Estimates, from a fitted model

Specification: ML-estimated refraction index of O15Ti2Zn5Zr3, 2.2